Estimates, from a fitted model

Table. ML-estimated Young's modulus [GPa].
Dy2O7Sb2, 207
AlBC4Ti6 (P63/mmc, No. 194), 336
Nb2AlN, 282
CEr2Fe8Ge6Zr, 207
Fe3N2, 236
Gd0.9La0.1B6 (Pm-3m, No. 221), 232
Pt0.97Ga0.03Se, 75
Cr0.99Ru0.01, 277
Ti0.02Nb0.98C, 476
Ta0.4Mo0.6BaSi2, 114
Ru0.85Rh0.15, 454
C3Ca3IrN3, 84
Ti0.84V0.16C, 467
V1.57Ni1.43Sn, 154
Mg126Fe13, 63
B2Eu2Se5 (P21/c, No. 14), 49.4